crystal & symmetry & system & theory & remark & result \\
\hline
ordered K₀.₂₅Rb₀.₇₅In₉Sb₈Te₂ & P321 & - & ML-DFT-r2SCAN & - & estimated bandgap energy 0.3 eV \\
YHf3Zr3Al2N2 & P4mm & - & ML-DFT (LDA) & - & bulk modulus B0 139 GPa \\
a-Y₀.₅₆La₀.₂₃Si₀.₂₁O₁.₆₀₅ & - & - & ML-DFT-r2SCAN & a learned potential made the glass & estimated E_gap (incl. tail states) 4.2 eV \\
cesium hexafluorogermanate & P2₁ & - & ML-DFT-r2SCAN & - & electronic contribution to the dielectric constant from r2SCAN 2.1 \\
NbOICl₂ & C2 & - & ML-DFT-r2SCAN & - & electron effective mass m* 6 m0 \\
Nb₂₈Bi₁₆RuPt₇Au₄ & P4mm & - & ML-revTPSS & - & E_form -0.2 eV atom⁻¹ \\
CrCoRuAl & F-43m & - & ML-DFT-r2SCAN & - & bulk modulus B0 207 GPa \\
interface between Hf₂Si and AlN (10-10) & - & - & ML-r2SCAN with HSE06 band edges & this method failed a lab check & Schottky barrier Φn 2.4 eV \\
CuAl2 & I4/mcm & (110) surface & ML-DFT-r2SCAN & - & adsorption energy E_ads of H at the r2SCAN level -0.3 eV \\
tin & I4₁/amd & isolated Co solute atom & ML-DFT-r2SCAN & - & ΔH_sol (elemental solute reference) 1.3 eV \\
BiAsO4 & P21/c & Co on Bi's site & ML-DFT-HSE06 & further charges may be stable & (0/−) charge transition level above the VBM 1.4 eV \\
SiGe (Ge content 65.625%)–SiGe (Ge content 84.375%) heterointerface on a (001) Si substrate & - & - & ML-HSE06 with spin–orbit coupling & this method failed a lab check & Ev(Si₀.₃₄₃₇₅Ge₀.₆₅₆₂₅) - Ev(Si₀.₁₅₆₂₅Ge₀.₈₄₃₇₅) -0.2 eV \\
a-Ga₁₁S₇₁W₁₈ & - & - & ML-DFT-r2SCAN & a learned potential made the glass & static relative permittivity εr 9 \\
interface between AuGa₂ and diamond (001) & - & - & ML-DFT-r2SCAN & - & interfacial energy per unit area (γ_int) 4.0 J/m2 \\
LaLu₀.₇₅Y₀.₂₅O₃–PbSnO₃ heterointerface on a (001) KTaO₃ substrate & - & - & an ML model of a dielectric-dependent hybrid with spin–orbit coupling & this method failed a lab check & Ev(LaLu₀.₇₅Y₀.₂₅O₃) - Ev(PbSnO₃) -0.1 eV \\
a-Hf₀.₈₈Sr₀.₁₂OxNy (N/(N+O) = 0.14) & - & - & ML-r2SCAN+rVV10 & a learned potential made the glass & density (d) 9.0 g cm⁻³ \\
Zr3RuRe5 & R-3 & (01-12) surface & ML-DFT-r2SCAN & - & surface energy 2.9 J/m2 \\
K₃P₁₁ & P4₂/mmc & - & ML-r2SCAN+rVV10 & - & modulus of rigidity 8 GPa \\
CuZn (110)/LaGaO₃ (100) stack & - & - & ML-r2SCAN+rVV10 with HSE06 band edges & - & Schottky barrier Φn 2.0 eV \\
a-Si₀.₄₁P₀.₄Ba₀.₁₉O₂.₀₁ & - & - & ML-r2SCAN+rVV10 & a learned potential made the glass & energy of formation from the elements -2.8 eV atom⁻¹ \\
Ca4P2Te & I-42d & - & ML-DFT-HSE06 & - & electronic contribution to the dielectric constant 7.2 \\
C₁₄H₆CrO₆S & P-1 & Cr vacancy (VCr), under the most favorable growth conditions for the defect & ML-r2SCAN+rVV10 with HSE06 band edges & further charges may be stable & formation energy (EF = Eg/2) 2.4 eV \\
a-Si₀.₅₂Al₀.₃₂Y₀.₁₆OxNy (N/(N+O) = 0.36) & - & - & ML-DFT-r2SCAN & a learned potential made the glass & form. energy -2.4 eV atom⁻¹ \\
LaSe2F & P-1 & (1-11) surface, from the bulk band edges & ML-DFT-r2SCAN & - & ionization potential (IP) 5.2 eV \\
Sc5ZrCo6 & Cmmm & - & ML-DFT-r2SCAN & - & E_form -0.3 eV atom⁻¹ \\
Ge (111) (Fd-3m)/TbVO₄ (100) (I4₁/amd) stack & - & - & ML-r2SCAN+rVV10 with HSE06 band edges & 4f levels left out & Ev(Ge) - Ev(TbVO₄) 3.9 eV \\
interface between HfW₂ and Ga₂AsSb (001) & - & - & ML-DFT-r2SCAN & - & interfacial energy per unit area (γ_int) 0.6 J/m2 \\
interface between MoNi₃ and Si (110), with interfacial Mg & - & - & ML-DFT-r2SCAN & - & interfacial energy per unit area (γ_int) -0.2 J/m2 \\
Y₃InTe₆(010) surface & Pnnm & - & ML-RPBE & - & adsorption energy of atomic hydrogen at the GGA-RPBE level 0.2 eV \\
V (111) (Im-3m) on ScPdSb (110) (F-43m) & - & - & ML-r2SCAN+rVV10 with HSE06 band edges & this method failed a lab check & Schottky barrier Φn 0.5 eV \\
NaCr₂Ag₃Te₆O₂ & I4mm & - & ML-r2SCAN+rVV10 & - & modulus of rigidity 14 GPa \\
MgCd2ZnSe4 & I-42m & - & ML-r2SCAN+rVV10 & - & effective mass (holes) 0.8 m0 \\